Machine-learning estimates, not calculations

Crystal  Functional  Remark  Work of separation [J/m²]
cubic SrPd₂(111)/hexagonal Tm(0001) interface  ML-predicted r2SCAN+rVV10  -  2.52
P4/mmm FePt(100) on P63mc CdBr2(0001) [4H polytype]  ML-predicted r2SCAN+rVV10  this method failed a lab check: work of separation  0.5